Estimates, from a fitted model

# ML-estimated polycrystalline bulk modulus [GPa]; ML-estimated atomic volume Ω [Å³/atom]
YbAsSe$_{4}$ | 33.6 26.0
F₁₀Ni₃Ru | 76 11.61
Nb$_{2}$Bi$_{2}$SO$_{10}$ [#15] | 66 13.63
PdGe$_{2}$ | 118 16.96
YPd | 92 21.6
Ba3Ru2O7 | 130 14.72
LaZnCr₀.₂Co₀.₈CuO₅.₄₉ | 136 11.19
praseodymium niobate | 132 13.57
RbAlH$_{4}$ | 10.1 17.65
Y$_{2}$Ga$_{4}$O$_{9}$ [#55] | 175 11.38
Ge$_{4}$P$_{3}$ | 49.5 20.0
LuCa$_{2}$O$_{5}$ [#55] | 112 13.06
GeAu$_{3}$C$_{2}$ | 96 16.51
MnInNi | 83 16.02
KNa3Al4H16 | 16.1 12.85
NiPC | 158 11.01
Fe$_{5}$AsC$_{2}$ | 174 10.24
Ta3Ge | 200 17.09
titanium diarsenide | 125 16.80
Cs3GdO3 [P-1] | 31.8 26.1
ZnAg$_{2}$S$_{2}$ | 65 19.03
Tl$_{1.7}$Cd$_{0.3}$Cu$_{2}$S$_{7}$ | 31.3 22.3
Lu$_{0.94}$Ho$_{0.06}$PO$_{4}$ | 169 11.60
Zn$_{3}$Cr$_{4}$Te$_{3}$S$_{6}$ | 69 20.3
MoN2 | 333 9.72
GaBMo [#63] | 220 11.87
ZnSe0.83Te0.17 | 63 23.5
Ni$_{3}$As$_{2}$Se$_{8}$ | 42.1 20.5
Na$_{4}$NbCrO$_{6}$ | 94 11.46
Cs2Cu3O0.12S3.88 | 28.5 24.6
AsPdRu | 187 14.64
Be$_{4}$Ge$_{2}$O$_{7}$(OH)$_{2}$ | 78 9.44